# Machine-learning estimates for possibly hypothetical materials

[ML-r²SCAN] CdPd2Ni2Sc2Ge(001) slab [P4mm, No. 99]: γ_surf = 1.27 J/m^2
[ML-r²SCAN] ordered TaWGe0.5Sn0.5(010) slab [Pc, No. 7]: γ_surf = 2.16 J/m^2
[ML-r2SCAN+rVV10] Be3MgSe3S(001) slab [Pm, No. 6]: γ_surf = 0.65 J/m^2
[ML-r²SCAN] SrNi3P2 (strontium nickel phosphide) [C2/m, No. 12], (11-3)-oriented surface: γ_surf = 0.96 J/m^2
[ML-r²SCAN] As3C17(010) slab [Cm, No. 8]: γ_surf = 2.20 J/m^2
[ML-r²SCAN] Mo3Ag4Sn4 intermetallic [Immm, No. 71], (011)-oriented surface: γ_surf = 0.88 J/m^2
[ML-r2SCAN+rVV10] Ni3SnS (nickel tin sulfide) [Imma, No. 74], (110)-oriented surface: γ_surf = 1.08 J/m^2
[ML-r2SCAN+U] scandium fluoride(10-14) slab [R-3c, No. 167]: γ_surf = 0.82 J/m^2
[ML-r²SCAN] GeCuAs [Pnma], (210) surface: γ_surf = 0.58 J/m^2
[ML-r2SCAN+rVV10] NaCaMo2O6 (sodium calcium molybdenum oxide) [P4/mmm, No. 123], (110)-oriented surface: γ_surf = 1.48 J/m^2
[ML-r²SCAN] YCuAl3 intermetallic [I4mm, No. 107], (101)-oriented surface: γ_surf = 1.56 J/m^2
[ML-r²SCAN] NdLiGe2Se6(010) slab [Cc, No. 9]: γ_surf = 0.35 J/m^2
[ML-r²SCAN] potassium nickel phosphate(110) slab [Pna21, No. 33]: γ_surf = 0.49 J/m^2
[ML-r²SCAN] ordered Ba0.5Sr0.5MnO3(100) slab [Fm-3m, No. 225]: γ_surf = 1.20 J/m^2
[ML-r²SCAN] TlLuW2O8 [C2/c], (100) surface: γ_surf = 0.41 J/m^2
[ML-r²SCAN] Sc6TeS6(01-15) slab [R-3, No. 148]: γ_surf = 0.61 J/m^2
[ML-r²SCAN] Li4US5 (lithium uranium sulfide) [I4/m, No. 87], (121)-oriented surface: γ_surf = 0.37 J/m^2
[ML-r²SCAN] CuHg3AlO5 (copper mercury aluminum oxide) [P-3m1, No. 164], (10-10)-oriented surface: γ_surf = 0.40 J/m^2
[ML-r2SCAN+rVV10] BeSiB2P4(101) slab [I-4, No. 82]: γ_surf = 1.82 J/m^2
[ML-r2SCAN+rVV10] Bi2TeO6(10-1) slab [P21/c, No. 14]: γ_surf = 0.81 J/m^2
[ML-r²SCAN] Ir2Mn [Fm-3m], (111) surface: γ_surf = 2.27 J/m^2
[ML-r²SCAN] Sc2ZrN2 (scandium zirconium nitride) [R-3m, No. 166], (10-14)-oriented surface: γ_surf = 1.43 J/m^2
[ML-r²SCAN] Pd3IrTe4 (palladium iridium telluride) [P-3m1, No. 164], (01-14)-oriented surface: γ_surf = 0.44 J/m^2
[ML-r²SCAN] Zr6V5N (zirconium vanadium nitride) [C2/m, No. 12], (10-1)-oriented surface: γ_surf = 1.85 J/m^2
[ML-r²SCAN] BiSb3S6(02-21) slab [P32, No. 145]: γ_surf = 0.19 J/m^2
[ML-r2SCAN+rVV10] NaCo6Ge24MoTe32(010) slab [P1, No. 1]: γ_surf = 0.44 J/m^2
[ML-r²SCAN] YNi6O8 (yttrium nickel oxide) [Fm-3m, No. 225], (111)-oriented surface: γ_surf = 1.23 J/m^2
[ML-PBEsol] Cu2SbP10Pd2(001) slab [P4/mmm, No. 123]: γ_surf = 0.63 J/m^2
[ML-r²SCAN] TmSiAg4Sn18Pt9(001) slab [Pmmn, No. 59]: γ_surf = 0.73 J/m^2
[ML-r2SCAN+rVV10] NaInSe2 (sodium indium selenide) [I-42d, No. 122], (101)-oriented surface: γ_surf = 0.47 J/m^2
[ML-r²SCAN] V5Sn2C3 (vanadium tin carbide) [R-3m, No. 166], (01-12)-oriented surface: γ_surf = 1.58 J/m^2
[ML-r²SCAN] Re11V3N14 [C2], (001) surface: γ_surf = 2.12 J/m^2